compound & space group & case & method & remark & result \\
\hline
cubic Ca6CO8 & No. 225 & neutral O vacancy defect, O-rich & ML-r2SCAN meta-GGA & - & formation energy 5.39 eV \\
Mg3Be12Al2N12 & P-31m & - & ML-HSE06 hybrid DFT & - & estimated band gap 5.29 eV \\
Sc2Mo3O12 & Pbcn & F on O's site & ML-r²SCAN with HSE06 band edges & further charges may be stable & transition level above valence band (0/-1) 5.11 eV \\
Sc in Mo at 800 K & - & - & ML-r2SCAN meta-GGA & - & free energy of segregation to grain boundaries -0.48 eV \\
monolayer ZrS2 on Sb(0001) & - & - & ML-r²SCAN+rVV10 with HSE06 band edges & this method failed a lab check & electron barrier 0.25 eV \\
Fm-3m Ir(111) on F-43m AlAs(110) & - & - & ML-r²SCAN+rVV10 with HSE06 band edges & this method failed a lab check & electron barrier 0.66 eV \\
monoclinic Ca4AcAl3O10 & No. 14 & - & ML-HSE06 hybrid DFT & - & formation energy -3.19 eV/atom \\
monoclinic Ba6Zn2GaSi2Pt8 & No. 8 & - & ML-r2SCAN meta-GGA & - & plasma frequency 2.66 eV \\
orthorhombic ZnNiCl4 & No. 65 & - & ML-r²SCAN+U & without LO-TO splitting & highest zone-center phonon frequency 307 cm-1 \\
MgBe3O4 & I-42m & - & ML-r2SCAN meta-GGA & - & electronic permittivity by r2SCAN 2.94 \\
hexagonal CaGdPd2As2 & No. 194 & - & ML-GGA-PBEsol & - & bulk modulus 89 GPa \\
triclinic K3V2AsO8 & No. 1 & As-on-vanadium antisite defect & ML-HSE06 hybrid DFT & further charges may be stable & transition level above valence band (0/-1) 3.55 eV \\
rhombohedral Ba3Ca2La6Zr4Pt5 & No. 160 & - & ML-r2SCAN meta-GGA & - & shear modulus 12.4 GPa \\
tetragonal ZrIr2Au & No. 123 & - & ML-r2SCAN meta-GGA & - & shear modulus 119 GPa \\
NaMg4Fe2H13 & P63/mmc & - & ML-HSE06 hybrid DFT & - & electronic permittivity 3.86 \\
monoclinic Ba7PdAu4 & No. 8 & - & ML-r²SCAN, from the Fermi surface & - & mean plasma frequency 1.95 eV \\
monoclinic Yb3AlV2Si5B8 (10-1) & No. 6 & - & ML-r2SCAN meta-GGA & - & surface energy 1.79 J/m2 \\
tetragonal Ru2Mg2Co & No. 139 & - & ML-r²SCAN+rVV10 & - & bulk modulus 117 GPa \\
Pd5InLa & P4/mmm & (112) surface & ML-r2SCAN meta-GGA & - & work function 3.93 eV \\
HfRh3 on ZnS(110) & - & - & ML-r2SCAN meta-GGA & - & interface energy 0.58 J/m² \\
rhombohedral Ti2NGa (10-11) & No. 166 & - & ML-r2SCAN meta-GGA & - & work function 3.86 eV \\
AlGaAs2–a-Zr0.9Y0.1N2.05 interface & - & - & ML-r²SCAN with hybrid band edges & a learned potential made the glass; this method failed a lab check & electron barrier -0.21 eV \\
orthorhombic AuAl (100) & No. 62 & - & ML-RPBE & - & work function 4.29 eV \\
Y2Au–GaN(000-1) interface & - & - & ML-r2SCAN meta-GGA & - & interface energy -0.06 J/m² \\
Ba3Sr2Y2Bi2I2O18 & P-1 & - & ML-r2SCAN meta-GGA & - & electronic permittivity by r2SCAN 4.33 \\
orthorhombic MgNiPt2O6 & No. 39 & at 300 K & ML-r²SCAN+U & - & isotopically pure lattice thermal conductivity 28.4 W/(m K) \\
tetragonal Nb2RhIr2 & No. 128 & - & ML-r2SCAN meta-GGA & without LO-TO splitting & highest zone-center phonon frequency 235 cm-1 \\
orthorhombic Ag2BaSnSe4(001)/cubic Cs2PbCl6(110) & - & - & ML-r²SCAN+rVV10 with HSE06 band edges & - & valence offset (film less substrate) 2.43 eV \\
Ca11CdO12 & P4/mmm & - & ML-r2SCAN meta-GGA & - & shear modulus 80 GPa \\
amorphous Zr72B19La9 & - & - & ML-r2SCAN meta-GGA & a learned potential made the glass & formation energy -0.05 eV/atom \\
rhombohedral Zn10FeTe8Se4 & No. 160 & - & ML-G0W0 with spin-orbit coupling & - & estimated band gap 0.74 eV \\
monoclinic Li2S2O7 & No. 6 & - & ML-r2SCAN meta-GGA & - & formation energy -1.76 eV/atom \\